ML-r²SCAN predicts that La₂Mg₃ScAl₃O₁₂ (Imma) has an electron polaron effective mass of 2.14 m0. ML-r²SCAN gives CsY₂CuS₄ (Cmcm) an electron polaron effective mass of 0.96 m0. ML-r²SCAN predicts that Ni5SiO7 (R3m) has an electron polaron effective mass of 2.00 m0. ML-r2SCAN+rVV10 and r2SCAN gives ordered Cs₀.₅Rb₀.₅S (Immm) an electron polaron effective mass of 1.29 m0.